orthorhombic LaZrTaO₆ [#19] by ML-HSE06 -> clamped-ion dielectric permittivity ε(∞) 4.26